{"formula": "PuTlCl₆", "sg": "C2/m", "xc": "ML-r²SCAN+rVV10 shifted to the HSE06 gap", "refractive index at 589 nm": 2.19}
{"formula": "Li₂CeBa₂S₅", "sg": "C2/m", "xc": "ML-r²SCAN+rVV10 shifted to the HSE06 gap", "refractive index at 589 nm": 2.48}
{"formula": "GeRhF₆", "sg": "C2/m", "xc": "ML-r²SCAN+U shifted to the HSE06 gap", "refractive index at 589 nm": 1.65}
{"formula": "InBr3F6", "sg": "P21", "xc": "ML-r²SCAN+rVV10 shifted to the HSE06 gap", "refractive index at 589 nm": 1.79}
{"formula": "K₄Ta₃Te₇W₆Se₁₃", "sg": "P1̄", "xc": "ML-r²SCAN shifted to the HSE06 gap + spin-orbit coupling", "refractive index at 589 nm": 3.46}
{"formula": "MoNa₃N₃", "sg": "Cc", "xc": "ML-r²SCAN shifted to the HSE06 gap", "refractive index at 589 nm": 2.46}
{"formula": "FeK₂Cl₂F₂", "sg": "C2/m", "xc": "ML-r²SCAN+U shifted to the HSE06 gap", "refractive index at 589 nm": 1.62}
{"formula": "C₁₈H₃₀Ag₆Mo₄O₁₈Se₂", "sg": "P1̄", "xc": "ML-r²SCAN+rVV10 shifted to the HSE06 gap", "refractive index at 589 nm": 2.02}
{"formula": "MgMo3F20", "sg": "P-3", "xc": "ML-r²SCAN+U shifted to the HSE06 gap", "refractive index at 589 nm": 1.69}
{"formula": "SnSr₃Se₂S₂", "sg": "Cm", "xc": "ML-r²SCAN+rVV10 shifted to the HSE06 gap", "refractive index at 589 nm": 3.02}
{"formula": "CuK₂BrCl₂", "sg": "Cmc2₁", "xc": "ML-r²SCAN+rVV10 shifted to the HSE06 gap", "refractive index at 589 nm": 1.71}
{"formula": "lutetium tantalate", "sg": "P2/c", "xc": "ML-r²SCAN shifted to the HSE06 gap", "refractive index at 589 nm": 2.09}
{"formula": "ReRb₂F₆", "sg": "P3̄m1", "xc": "ML-r²SCAN shifted to the HSE06 gap", "refractive index at 589 nm": 1.55}
{"formula": "Ti₂Cs₆O₇", "sg": "P2₁/c", "xc": "ML-r²SCAN shifted to the HSE06 gap", "refractive index at 589 nm": 1.80}
{"formula": "PbInNO₃F₂", "sg": "P6₃/m", "xc": "ML-r²SCAN shifted to the HSE06 gap", "refractive index at 589 nm": 1.84}
{"formula": "Nb₆Cu₈O₂₇F", "sg": "P1", "xc": "ML-r²SCAN shifted to the HSE06 gap", "refractive index at 589 nm": 3.29}
{"formula": "WUO₆", "sg": "P2₁/c", "xc": "ML-r²SCAN shifted to the HSE06 gap", "refractive index at 589 nm": 2.18}
{"formula": "C₆H₈RaO₁₀S₂", "sg": "P1̄", "xc": "ML-r²SCAN+rVV10 shifted to the HSE06 gap", "refractive index at 589 nm": 1.73}
{"formula": "BaSb₂S₄", "sg": "P1", "xc": "ML-r²SCAN+rVV10 shifted to the HSE06 gap", "refractive index at 589 nm": 2.97}
{"formula": "strontium hexafluorogermanate", "sg": "C2/c", "xc": "ML-r²SCAN shifted to the HSE06 gap", "refractive index at 589 nm": 1.45}
{"formula": "Sc₃SbO₇", "sg": "C222₁", "xc": "ML-r²SCAN shifted to the HSE06 gap", "refractive index at 589 nm": 2.02}
{"formula": "PtRb₂BrCl₃", "sg": "Amm2", "xc": "ML-r²SCAN+rVV10 shifted to the HSE06 gap", "refractive index at 589 nm": 1.76}
{"formula": "MoLi₃N₃", "sg": "Cmcm", "xc": "ML-r²SCAN shifted to the HSE06 gap", "refractive index at 589 nm": 2.82}
{"formula": "Au₈Bi₈Se₃S₂₁Br₈", "sg": "C2/c", "xc": "ML-r²SCAN+rVV10 shifted to the HSE06 gap", "refractive index at 589 nm": 3.27}